{"compound": "Cu2TiSe3 (copper titanium selenide)", "space_group": "C2/m", "system": "(20-1) facet", "method": "ML-RPBE", "adsorption energy of N by RPBE [eV]": 1.62}
{"compound": "pyrochlore La2Zr2O7(110)/cubic KZnF3(100) heterostructure", "method": "ML-r²SCAN+rVV10 with HSE06 band edges", "valence offset (film less substrate) [eV]": 1.23}